Machine-learning estimates, not calculations

| crystal | theory | remark | result |
|---|---|---|---|
| trigonal Sc2C(01-11) covered by cubic CoSi2(111) | surrogate r²SCAN+rVV10 | - | interface separation energy 3.07 J m⁻² |
| Ru(0001) on NiSi(011) (MnP structure) | surrogate r²SCAN+rVV10 | this method has passed no lab check, and failed one on pairs that react | work of interfacial separation per unit area 4.37 J m⁻² |
| tetragonal YSi2(103) covered by cubic MgAg(110) | surrogate r²SCAN+rVV10 | - | interface separation energy 1.56 J m⁻² |
| rhombohedral RbErS2(10-14) covered by hexagonal Co(10-10) | surrogate r²SCAN+rVV10 | this method failed a lab check: work of separation | interface separation energy 1.37 J m⁻² |
| Pm-3m Pd3Sn(100) on Pnma Ni3B(001) | surrogate r²SCAN+rVV10 | - | interface separation energy 4.07 J m⁻² |
| tetragonal CuInTe2(110) covered by orthorhombic Zn2SnO4(100) [spinel (110)] | surrogate r²SCAN+rVV10 | - | interface separation energy 1.05 J m⁻² |
| Pm-3m HoHg(111) on P63/mmc Ru(10-11) | surrogate r²SCAN+rVV10 | - | interface separation energy 3.68 J m⁻² |
| Ca(111) on HfSiO4(100) (zircon type) | surrogate r²SCAN+rVV10 | this method failed a lab check: a work of adhesion's change between two substrates | work of interfacial separation per unit area 1.34 J m⁻² |
| hexagonal TaB2(0001) covered by monoclinic MoO2(010) | surrogate r²SCAN+rVV10 | - | interface separation energy 3.58 J m⁻² |
| tetragonal ZrO2(001) covered by orthorhombic YGe3(010) | surrogate r²SCAN+rVV10 | this method failed a lab check: work of separation | interface separation energy 1.54 J m⁻² |
| Cmcm Pd3S(110) on P42/mnm FeGa3(101) | surrogate r²SCAN+rVV10 | this method failed a lab check: work of separation | interface separation energy 3.58 J m⁻² |
| cubic PbS(110) covered by orthorhombic Ni2Si(001) | surrogate r²SCAN+rVV10 | this method failed a lab check: work of separation | interface separation energy 1.55 J m⁻² |
| Y(0001) on RhSi(110) (FeSi type) | surrogate r²SCAN+rVV10 | this method has passed no lab check, and failed one on pairs that react | work of interfacial separation per unit area 3.48 J m⁻² |
| tetragonal AgGaTe2(103) covered by cubic LiH(100) | surrogate r²SCAN+rVV10 | - | interface separation energy 0.38 J m⁻² |
| rhombohedral B6As(01-12) covered by hexagonal Be(0001) | surrogate r²SCAN+rVV10 | this method failed a lab check: work of separation | interface separation energy 2.67 J m⁻² |
| tetragonal CuBSe2(103) covered by hexagonal Be(10-11) | surrogate r²SCAN+rVV10 | this method failed a lab check: work of separation | interface separation energy 1.12 J m⁻² |
| I41md TaP(001) on Fm-3m SrO(100) | surrogate r²SCAN+rVV10 | this method failed a lab check: work of separation | interface separation energy 1.46 J m⁻² |
| cubic Cu(110) covered by orthorhombic TiGe2(001) | surrogate r²SCAN+rVV10 | - | interface separation energy 2.64 J m⁻² |
| Pb(001) on TaN(001) (rock salt structure) | surrogate r²SCAN+rVV10 | this method has passed no lab check, and failed one on pairs that react | work of interfacial separation per unit area 1.02 J m⁻² |
| orthorhombic BaZnF4(010) covered by cubic Au(100) | surrogate r²SCAN+rVV10 | this method failed a lab check: work of separation | interface separation energy 0.44 J m⁻² |
| monoclinic Y2Si2O7(110) covered by tetragonal Pr2O2Te(101) | surrogate r²SCAN+rVV10 | - | interface separation energy 0.99 J m⁻² |
| cubic CaF2(110) covered by orthorhombic PtO2(010) | surrogate r²SCAN+rVV10 | - | interface separation energy 0.43 J m⁻² |
| cubic PaAs(100) covered by orthorhombic ZrPtGe(001) | surrogate r²SCAN+rVV10 | - | interface separation energy 2.56 J m⁻² |
| trigonal AgScSe2(10-10) covered by cubic Ge(111) | surrogate r²SCAN+rVV10 | - | interface separation energy 1.51 J m⁻² |
| cubic CdTe(100) covered by trigonal Nd2O2S(0001) | surrogate r²SCAN+rVV10 | - | interface separation energy 0.41 J m⁻² |
| hexagonal MoTe2(0001) covered by monoclinic Nb2O5(100) | surrogate r²SCAN+rVV10 | - | interface separation energy 0.31 J m⁻² |
| Ag(111) on PbWO4(001) (scheelite type) | surrogate r²SCAN+rVV10 | this method failed a lab check: a work of adhesion's change between two substrates | work of interfacial separation per unit area 0.58 J m⁻² |
| rhombohedral Ti8C5(0001) covered by hexagonal Nb5N6(0001) | surrogate r²SCAN+rVV10 | - | interface separation energy 2.33 J m⁻² |
| P63/mmc C(0001) on Pm-3m AuZn(110) | surrogate r²SCAN+rVV10 | - | interface separation energy 0.43 J m⁻² |
| hexagonal NbB2(10-11) covered by cubic MgPd(110) | surrogate r²SCAN+rVV10 | - | interface separation energy 2.62 J m⁻² |
| trigonal HfSe2(0001) covered by hexagonal TaGe2(0001) | surrogate r²SCAN+rVV10 | this method failed a lab check: work of separation | interface separation energy 0.68 J m⁻² |
| Au(001) on Sr-ended SrHfO3(101) (orthorhombic perovskite structure) | surrogate r²SCAN+rVV10 | this method failed a lab check: a work of adhesion's change between two substrates | work of interfacial separation per unit area 0.95 J m⁻² |